Approximate values from a learned model for known or invented materials (not first-principles results):

ML-r²SCAN+U gives FeNa2O12ScSi4 (space group C2) (remark: without LO-TO splitting) a maximum zone-center phonon frequency (no LO-TO splitting) of 1084 cm-1.

ML-r²SCAN+rVV10 predicts that CaH2 (space group C2/m) (300 K) has a κL (isotopically pure) of 13.2 W m-1 K-1.